Estimates for ideal, clean interfaces

We ran ML-r2SCAN+rVV10 on NdHg(110) (Pm-3m) grown on CsO(010) (Immm) (remark: this method failed a lab check: work of separation) and found that its separation work is 0.97 J/m².
We ran ML-r2SCAN+rVV10 on CuPd(110) on Ta2O5(110) (B-type pentoxide structure) (remark: this method failed a lab check: a work of adhesion's change between two substrates) and found that its ideal work of separation (W<sub>sep</sub>) is 1.21 J/m².
When a film of Pb(111) on HfSi<sub>2</sub>(101) (C49 type) is calculated with ML-r2SCAN+rVV10 (remark: this method has passed no lab check, and failed one on pairs that react), the ideal work of separation (W<sub>sep</sub>) is 1.32 J/m².
When LaTaO<sub>4</sub>(001) (P2<sub>1</sub>/c) grown on CaHCl(001) (P4/nmm) is calculated with ML-r2SCAN+rVV10, the separation work is 0.39 J/m².
When Ni<sub>2</sub>B(101) (I4/mcm) grown on LaCd(100) (Pm-3m) is calculated with ML-r2SCAN+rVV10, the separation work is 3.67 J/m².
We ran ML-r2SCAN+rVV10 on ZrO<sub>2</sub>(111) (Fm-3m) grown on GeTe(111) (Fm-3m) and found that its separation work is 0.63 J/m².
When Rb<sub>2</sub>SnCl<sub>6</sub>(100) (Fm-3m) grown on ZrO<sub>2</sub>(100) (Pca2<sub>1</sub>) is calculated with ML-r2SCAN+rVV10, the separation work is 0.33 J/m².
We ran ML-r2SCAN+rVV10 on Ba(110) on Ta2O5(111) (B-type pentoxide structure) (remark: this method failed a lab check: a work of adhesion's change between two substrates) and found that its ideal work of separation (W<sub>sep</sub>) is 1.55 J/m².